# Surrogate-model predictions for known or invented materials (not calculations)

Q: What does ML-r2SCAN give for amorphous Ti50Si29Zr21 (remark: a learned potential made the glass)?
A: The energy of formation is -0.43 eV/atom.

Q: What does ML-r2SCAN+rVV10 give for a-Ag$_{38}$Te$_{23}$Se$_{39}$ (at.%) (remark: a learned potential made the glass)?
A: The energy of formation is -0.01 eV/atom.

Task: estimate the ML-r2SCAN+rVV10 result for amorphous Sn58Si30Mg12 oxide (remark: a learned potential made the glass).
Answer: energy of formation -2.19 eV/atom

Q: What does ML-r2SCAN+rVV10 give for a-Co$_{8}$B$_{41}$N$_{9}$H$_{42}$ (at.%, mass density 2.228 g cm⁻³) (remark: a learned potential made the glass)?
A: The energy of formation is -0.04 eV/atom.

Task: estimate the ML-r2SCAN+rVV10 result for a-Lu$_{2}$O$_{3}$–HfO$_{2}$ (46 mol% Lu$_{2}$O$_{3}$, 54 mol% HfO$_{2}$) (remark: a learned potential made the glass).
Answer: energy of formation -3.75 eV/atom

Task: estimate the ML-r2SCAN+rVV10 result for amorphous B52La27Ti21 oxide (remark: a learned potential made the glass).
Answer: energy of formation -3.11 eV/atom

Task: estimate the ML-r2SCAN+rVV10 result for a-Ge$_{44}$As$_{24}$Te$_{23}$Se$_{9}$ (at.%) (remark: a learned potential made the glass).
Answer: energy of formation 0.06 eV/atom

Q: What does ML-r2SCAN+rVV10 give for amorphous Ti59Al41 oxynitride with 27% N (remark: a learned potential made the glass)?
A: The energy of formation is -2.75 eV/atom.

Task: estimate the ML-r2SCAN+rVV10 result for a-Ge$_{39}$As$_{5}$Te$_{33}$S$_{23}$ (at.%) (remark: a learned potential made the glass).
Answer: energy of formation -0.04 eV/atom

Task: estimate the ML-r2SCAN+rVV10 result for a-TiO$_{2}$–Ta$_{2}$O$_{5}$–GeO$_{2}$ (61.7 mol% TiO$_{2}$, 23.5 mol% Ta$_{2}$O$_{5}$, 14.8 mol% GeO$_{2}$) (remark: a learned potential made the glass).
Answer: energy of formation -2.99 eV/atom

Q: What does ML-r2SCAN+rVV10 give for a-Ge$_{12}$Te$_{9}$S$_{79}$ (at.%) (remark: a learned potential made the glass)?
A: The energy of formation is -0.02 eV/atom.

Task: estimate the ML-r2SCAN+rVV10 result for amorphous Ti54Te40Co6 oxide (remark: a learned potential made the glass).
Answer: energy of formation -2.32 eV/atom